Values estimated by a neural network for known or invented materials

ML-DFT-HSE06 predicts that a Cr substitutional on Mg (CrMg) in BaMgO$_2$ [No. 63] (remark: further charges may be stable) has a transition level above valence band (+1/0) of 3.40 eV.
ML-DFT-r2SCAN gives a neutral S vacancy in Mo3S4 [R-3] (S-rich) a defect formation energy of 2.85 eV.